Estimates from a network trained on simulations for possibly hypothetical materials (not calculations)

ZnSb4O7 [C2/c], (130) surface, from the bulk band edges
functional: ML-HSE06
electron affinity: 2.56 eV

RbNa$_2$GaO$_3$ [Cmcm], (001) surface, from the bulk band edges
functional: ML-HSE06
electron affinity: 0.40 eV

Rb2KHgF6 [P-1], (001) surface, from the bulk band edges
functional: ML-HSE06
electron affinity: 4.90 eV

Y$_2$MgS$_4$ [C2/m], (31$\bar{2}$) surface, from the bulk band edges
functional: ML-r²SCAN
electron affinity: 3.58 eV

CsAu [Pm$\bar{3}$m], (100) surface, from the bulk band edges
functional: ML-HSE06
electron affinity: 3.04 eV

ScPO4 [I41/amd], (112) surface, from the bulk band edges
functional: ML-r²SCAN
electron affinity: 2.97 eV

HgCd4S5 [R3m], (01-120) surface, from the bulk band edges
functional: ML-HSE06
electron affinity: 4.90 eV

UO3 [P-1], (010) surface, from the bulk band edges
functional: ML-HSE06
electron affinity: 5.01 eV

CdZn$_3$O$_4$ [P$\bar{4}$3m], (100) surface, from the bulk band edges
functional: ML-r²SCAN
electron affinity: 4.76 eV

AlP [P6$_3$mc], (11$\bar{2}$0) surface, from the bulk band edges
functional: ML-r2SCAN+rVV10
electron affinity: 3.73 eV

CsNiI3 [P63/mmc], (10-10) surface, from the bulk band edges
functional: ML-r2SCAN+U+rVV10
electron affinity: 3.22 eV

Nd$_4$TiPdO$_{10}$ [P1], (010) surface, from the bulk band edges
functional: ML-HSE06
remark: 4f levels left out
electron affinity: 3.48 eV